About these data: all values are estimated by a machine-learned model of the named method and are neither calculated nor measured. Some random noise has been added.

For a system consisting of interstitial N at the SiGe(110) face beneath a layer of RhGe (remark: an idealized interface), the ML-predicted r2SCAN segregation energy per atom (most stable interface position minus a position inside the semiconductor) is -1.8 eV.
If ML-predicted HSE06 is used for the Ni interstitial with Cr on the In sublattice as its nearest neighbour in In2O3 (remark: all defects neutral), the resulting defect-pair binding energy is 0.9 eV.
The ML-predicted r2SCAN number for the relaxed work of separation of In(101) bonded to TaN-ended Ta2N(11-21) (ε-Fe2N structure) with Ti at 1.18 monolayer coverage in between (remark: not checked against measurements) is 2.5 J/m².
Here the neutral-pair binding energy for the nearest-neighbour pair of Mo occupying one In site and the As_In substitutional defect in In2O3 is given by ML-predicted HSE06 as 0.13 eV.
The ML-predicted HSE06 functional places the complex binding energy (sum of the two neutral formation energies minus that of the neutral pair) for an extra W atom between lattice sites with one Ca atom in place of a host Si atom as its nearest neighbour in Si (Fd-3m) at about 2.4 eV.
In the case of Br on the Se sublattice and a single Be atom replacing W on neighbouring sites in monolayer WSe2, the binding energy (drop in energy from two distant neutral defects to one neutral pair) from ML-predicted HSE06 is 2.0 eV.
For HfRu on Si(110) with substitutional Bi on the Si site at the interface (remark: an idealized interface), the energy of segregation (dopant at the optimal interface site minus dopant in the semiconductor) at the ML-predicted r2SCAN level of theory is -1.49 eV.
With ML-predicted HSE06, the neutral complex binding energy for the Fe-on-Sn substitution in the first coordination shell of Te substituting for O in rutile SnO2 is 2.0 eV.
Turning to one Pt atom in place of a host Ge atom in the first coordination shell of a single W interstitial in SiGe, ordered as zinc blende (the real alloy is random), the ML-predicted HSE06 binding energy (energy released when two neutral defects form a neutral pair) amounts to 1.4 eV.
Our ML-predicted HSE06 estimate of the pairing energy (isolated neutral defects minus neutral pair, positive if bound) for zinc-blende ZnTe containing Mo at an interstitial site and interstitial Pd as nearest neighbours is about 1.24 eV.
At the ML-predicted r2SCAN+rVV10 level, the work of separation (relaxed separated slabs minus the joined interface, per unit area, with the impurity on its preferred side) for a layer of Ag(111) on a substrate of TaN-ended ε-Fe2N-type Ta2N(-12-11) with Cl at 8.8 atoms per nm² sandwiched between them (remark: this method has passed no lab check, and failed one on pairs that react) is 0.32 J/m2.
For zinc-blende ZnS with the V_S defect sitting right next to one Al atom in place of a host Zn atom (remark: all defects neutral), the pair binding energy expected from ML-predicted HSE06 is 1.1 eV.
The short answer is that the ML-predicted r2SCAN relaxed separation energy per unit area for the Ru(0001)/rock salt-type SrO(001) boundary decorated with 10.8 atoms of P per square nanometre (remark: not checked against measurements) is 0.4 J/m2.
For reference, the ML-predicted HSE06 pair dissociation energy (energy needed to split the neutral pair into isolated neutral defects) for the nearest-neighbour configuration of the Na interstitial and substitutional Co on the Ce site in CeO2 (Fm-3m) is about 2.4 eV.
The ML-predicted r2SCAN result for the best-site segregation energy (interface minus semiconductor interior) of Te on a host lattice site sitting between the V4As3 film and the Si(111) surface (remark: an idealized interface) is -1.95 eV.
